Mg27S4Se7Te16 in R3m, no. 160 by ML-r2SCAN+rVV10 => hole mass 1.14 m_e
FH7O2Te9 in P2_1/c, no. 14 by ML-r2SCAN+rVV10 => hole mass 1.04 m_e
TiAs2O7 in C2/c by ML-r2SCAN+rVV10 => hole mass 4.0 m_e
BaNi3O12Pt4 in R32, no. 155 by ML-r2SCAN+U => hole mass 4.6 m_e
Cl32Cs7FeFrIn7 in I4_1/a, no. 88 by ML-r2SCAN+rVV10 => hole mass 11.4 m_e
Gd2InO6Rh in P2_1/c, no. 14 by ML-r2SCAN meta-GGA => hole mass 2.72 m_e
La4O15Pr2Zr3 in P4/nmm, no. 129 by ML-r2SCAN+U => hole mass 2.95 m_e
F6MnW in P-1, no. 2 by ML-r2SCAN+U => hole mass 9.7 m_e
Cl2F4IrK in P4_2/mcm, no. 132 by ML-r2SCAN meta-GGA => hole mass 9.6 m_e
Ac6La2BeGeO15 in P-1 by ML-r2SCAN meta-GGA => hole mass 4.0 m_e
As2K3O6Sc in P-3m1, no. 164 by ML-r2SCAN meta-GGA => hole mass 1.54 m_e
V8H28C15O6 in P312, no. 149 by ML-r2SCAN+rVV10 => hole mass 8.3 m_e
Al5As3S3 in Pmm2, no. 25 by ML-HSE06 with spin-orbit coupling where it matters, averaged at 300 K, over all directions => mean hole mass in HSE06 0.72 mₑ
BeH4Mg in Cmcm, no. 63 by ML-r2SCAN+rVV10, without spin-orbit coupling, averaged at 300 K, over all directions => mean hole mass 0.96 mₑ
K2ZrSi3O9 in P63/m by ML-r2SCAN+rVV10 => hole mass 3.9 m_e
CaGa2SiBr4 in Pmn21 by ML-r2SCAN meta-GGA => hole mass 0.70 m_e
C10H2Cl4 in P2_1/c, no. 14 by ML-r2SCAN+rVV10 => hole mass 5.0 m_e
Li2O3Zr in Cc, no. 9 by ML-r2SCAN meta-GGA => hole mass 2.63 m_e
KO3PbRb in Cmcm, no. 63 by ML-r2SCAN meta-GGA => hole mass 4.2 m_e
DyGeO6Sb in P312, no. 149 by ML-r2SCAN meta-GGA => hole mass 4.9 m_e
Cu6O4Zn in I222, no. 23 by ML-r2SCAN+U => hole mass 2.18 m_e
CdCs2Ge4 in Fddd, no. 70 by ML-r2SCAN meta-GGA => hole mass 1.04 m_e
GeNaRbS2 in I-4m2, no. 119 by ML-r2SCAN+rVV10 => hole mass 0.96 m_e
SrCaThTe4 in P2/m by ML-r2SCAN+rVV10 => hole mass 0.78 m_e
Cd3Mg9O4S8 in P-1, no. 2 by ML-r2SCAN meta-GGA => hole mass 1.50 m_e
MnS4Zn3 in I-42m, no. 121 by ML-r2SCAN meta-GGA => hole mass 1.38 m_e
GaLiNa2P2 in Ibam, no. 72 by ML-r2SCAN meta-GGA => hole mass 0.78 m_e
CaAgLiF6 in Cmm2 by ML-r2SCAN meta-GGA => hole mass 10.7 m_e
GaH4Na in Cmcm, no. 63 by ML-r2SCAN meta-GGA => hole mass 1.58 m_e
Mn3AsO6 in Cmc21 by ML-r2SCAN+U => hole mass 6.6 m_e
BaNiO7V2 in P2_1/c, no. 14 by ML-r2SCAN meta-GGA => hole mass 12.5 m_e
C5H8NO4Tl in P21 by ML-r2SCAN+rVV10 => hole mass 3.3 m_e